These calculated values have been blurred a little, so none is exact

Task: estimate the approximate HSE06 result for a single Cd atom replacing Ga next to one Ga atom in an interstitial position in wurtzite GaN.
Answer: binding energy of the pair in charge state 0 1.28 eV

Task: estimate the approximate HSE06 result for the Sn_Hf-O_i pair in baddeleyite-type HfO2.
Answer: binding energy (positive if they attract) (Sn_Hf(0) + O_i(+1) → Sn_Hf–O_i(+1)) -0.25 eV

Task: estimate the approximate r2SCAN result for F_int in charge state -1 in β-Ga2O3.
Answer: rate-limiting migration barrier (along [0 1 0]) 0.25 eV

Task: estimate the approximate HSE06 result for an interstitial H atom next to a vacancy left by a missing Ga atom in zinc-blende GaAs (F-43m) (remark: v_Ga–H_i can rearrange into a lower defect; v_Ga can rearrange into a lower defect).
Answer: fixed-charge binding energy (q = -2) 1.8 eV

Task: estimate the approximate HSE06 result for a complex of a vacant Al site and F occupying one O site at nearest-neighbour separation in alpha-Al2O3 (R-3c) (remark: v_Al can rearrange into a lower defect).
Answer: pair binding energy (F_O(+1) + v_Al(-2) → F_O–v_Al(-1)) 1.44 eV

Task: estimate the approximate HSE06 result for mobile interstitial Pd in charge state 0 in BN (zinc-blende).
Answer: hopping barrier for long-range diffusion (in all three dimensions) 1.74 eV

Task: estimate the approximate HSE06 result for the Y_Zr-H_i complex in zircon, ZrSiO4.
Answer: binding energy (positive if they attract) (Fermi level at the valence band's top) 0.2 eV

Q: What does approximate HSE06 give for F on O's site next to a vacancy of Sc in bixbyite Sc2O3 (remark: the host may rearrange around F_O–v_Sc(+2); the host may rearrange around F_O–v_Sc(+1))?
A: The thermodynamic +2/+1 level above the valence band is 0.57 eV.